Surrogate-model predictions

Task: estimate the ML-HSE06 result for the Ga-Be pair (Ga<sub>Si</sub>–Be<sub>Si</sub>) in 3C-carborundum (F-43m).
Answer: association energy for Be<sub>Si</sub> (q = -1) + Ga<sub>Si</sub> (q = -1) ⇌ (Be<sub>Si</sub>–Ga<sub>Si</sub>) (q = -2) (energy released on pairing) -0.38 eV

Q: What does ML-predicted HSE06 give for the Ta-Re pair (Ta<sub>Hf</sub>–Re<sub>Hf</sub>) in m-hafnium(IV) oxide (remark: shallow levels aren't counted)?
A: The (-1/-2) defect level above the top of the valence band is 5.04 eV.

Task: estimate the estimated HSE06 result for the Ni-Re pair (Ni<sub>i</sub>–Re<sub>Al</sub>) in sapphire (aluminum(III) oxide) (remark: shallow levels aren't counted).
Answer: (+5/+4) defect level above the top of the valence band 0.5 eV

Q: What does ML-predicted HSE06 give for the Cu-As pair (Cu<sub>i</sub>–As<sub>Si</sub>) in alpha-quartz silicon(IV) oxide (P3<sub>2</sub>21)?
A: The association energy for As<sub>Si</sub> (q = +1) + Cu<sub>i</sub> (q = +1) ⇌ (As<sub>Si</sub>–Cu<sub>i</sub>) (q = +2) (energy released on pairing) is -1.22 eV.